Approximate values: calculated results with some random noise added.

The approximate DFT-r2SCAN result for the unrelaxed work of separation of the crystalline W₃HfN₄–HfO₂ interface, with 7 O/nm² at the interface (remark: a learned potential made the glass) is about 4.15 J/m².
The approximate DFT-r2SCAN data give the GB segregation energy at the energetically preferred site for a solid solution of cadmium in rhodium at a temperature of 700 K as -0.79 eV.
In the case of Pnma Cd2GeAs4(100) on R-3m Sb2Te3(0001), the VBM of the film relative to the substrate from approximate r²SCAN+rVV10 with HSE06 band edges is about -0.06 eV.
Turning to the Se-Se pair (Se_{Si}–Se_{Si}) in silicon, the approximate DFT-r2SCAN E(+2/+1) - E_VBM amounts to 0.49 eV.
The approximate DFT-HSE06 number for the ΔE_seg (InP bulk → interface) of a substitutional Sb impurity (As or P site) at the In₀.₅Ga₀.₅As/InP(001) interface (1.43 x 10^14 cm^-2) is -0.1 eV.
Modelling the Ge-O pair (Ge_{Y}–Oᵢ) in cubic yttrium oxide (Ia3̄) (remark: the host may rearrange around Ge_Y–O_i(+3)) with approximate DFT-r2SCAN, one finds that the E(+3/+2) - E_VBM is about -0.9 eV.
System: 1L-PtSTe/1L-PtTe₂ (remark: this method failed a lab check: barrier for holes); functional: approximate r²SCAN+rVV10 with HSE06 band edges; VBM of the bottom layer relative to the top layer: 0.08 eV.
The approximate r²SCAN (VASP, relaxed, k points: 4) number for the electron SBH shift of Se for Si in plane 2 (site 2, with 2 Ti and 3 Si as neighbours) at a contact of amorphous Ti0.50Si0.50 on Si, sample 14 is 0.11 eV.
Using approximate DFT-r2SCAN, we find that the ΔE_seg (In₀.₅Ga₀.₅P bulk → interface) for Sn_Al, Sn_Ga or Sn_In at the In₀.₅Al₀.₅P/In₀.₅Ga₀.₅P(001) interface (0.78 x 10^14 cm^-2) is 0.04 eV.
The approximate r²SCAN+rVV10 with HSE06 band edges value of the hole injection barrier for B2 ThTe(100) deposited on t-ZrO₂(100) (remark: this method failed a lab check: a barrier's change between two metals on one substrate) is about 5.5 eV.
Estimated segregation energy relative to the bulk for S for Si in plane 3 (site 1, with 3 Ge and 1 Si as neighbours) at a contact of amorphous Ti0.33(Si,Ge)0.67 on Si0.5Ge0.5, sample 4 (approximate HSE06 + SOC): -1.59 eV.
What does approximate HSE06 + SOC give for the segregation energy relative to the bulk of sample 4 of the a-Ti₀.₆₂(Si,Ge)0.38/Si₀.₅Ge₀.₅ contact stack with Al in place of Si in the amorphous layer (site 4, coordination shell of 6 Ti, 2 Ge and 2 Si)? -0.24 eV.
Using approximate r²SCAN+rVV10 with HSE06 band edges, we find that the VBM of the film relative to the substrate for layered hexagonal MgMoN₂(0001)/γ-Ca₂GeO₄(010) is about 5.5 eV.
